- BSn4 in Ccce: ML-r2SCAN reflectivity at 633 nm 70.9 %
- Sr₃Al₆B₄Ir in Cmm2: ML-r2SCAN reflectivity at 633 nm 47.1 %
- Co₃CuSi₄ in R3: ML-r2SCAN reflectivity at 633 nm 47.1 %
- Ti₄Al₂Zn₃Ga₉Cu₆ in Cmmm: ML-r2SCAN reflectivity at 633 nm 55.8 %
- La₂PdPt₃P₄ in P6̄c2: ML-r2SCAN reflectivity at 633 nm 41.3 %
- ordered La₂CTe₀.₅Se₀.₅ in P6̄m2: ML-r2SCAN reflectivity at 633 nm 29.4 %
- LaZr₃Ge₂S₂ in Pc: ML-r2SCAN reflectivity at 633 nm 43.7 %
- LaGe₃As in P4/nmm: ML-r2SCAN reflectivity at 633 nm 56.1 %